The following values are all machine-learning estimates of the named functional's results, rather than calculations or measurements. Some random noise has been added.

Surrogate HSE | the Zr_Si–Re_Si complex in 4H-silicon carbide | pair binding energy for neutral defects (positive if bound) | about 0.48 eV
This section concerns a defect pair of an interstitial chromium atom and an interstitial copper atom in cubic Sc$_2$O$_3$, whose binding energy (positive if they attract) (between neutral defects) in surrogate HSE is 0.1 eV.
With surrogate HSE, the binding energy Eb for neutral defects (> 0 is attractive) for a nearest-neighbor Si_O–Au_i pair in cubic indium oxide is about 1.2 eV.
Using surrogate HSE, we find that the pair binding energy (neutral defects, isolated defects minus complex) for the P–N complex (P_O–N_O) in quartz-type germanium oxide is 1.97 eV.
The value we adopt for the surrogate HSE pair binding energy (neutral defects, positive if bound) of a F dopant on a S site paired with an Ag interstitial defect in zincblende SZn is 0.9 eV.
The surrogate HSE prediction for the binding energy of a single Ru adatom and one N atom adsorbed on the sheet side by side in single-layer MoSe2 (remark: all defects neutral) is 2.6 eV.
The pairing energy (neutral defects, positive means attraction) obtained with surrogate HSE for the H_Sb–Co_i pair in GaSb-I is about 2.0 eV.
For Fe at an interstitial site paired with Ni at an interstitial site in ZB indium phosphide, surrogate HSE gives the binding energy (positive if they attract) (between neutral defects) as 1.0 eV.
